Ni2Pt3V4 in No. 71 by ML-r2SCAN meta-GGA → resistivity times mean free path 13 ×10⁻¹⁶ Ω m²
scandium monogermanide (ScGe) in No. 8 by ML-r2SCAN meta-GGA → resistivity times mean free path 19 ×10⁻¹⁶ Ω m²
Sc3Nb2As4 in C2/m by ML-r2SCAN+rVV10 → resistivity times mean free path 33 ×10⁻¹⁶ Ω m²
Ba15BiFe2MnSr3 in No. 26 by ML-r2SCAN meta-GGA → resistivity times mean free path 101 ×10⁻¹⁶ Ω m²
Al6La2Pt in No. 164 by ML-r2SCAN meta-GGA → resistivity times mean free path 19 ×10⁻¹⁶ Ω m²
In6La8Sb7Zn3 in No. 63 by ML-r2SCAN+rVV10 → resistivity times mean free path 56 ×10⁻¹⁶ Ω m²
FeMg2Pt3Ti3 in No. 155 by ML-r2SCAN meta-GGA → resistivity times mean free path 24 ×10⁻¹⁶ Ω m²
AlHf6NiSb in No. 174 by ML-r2SCAN+rVV10 → resistivity times mean free path 18 ×10⁻¹⁶ Ω m²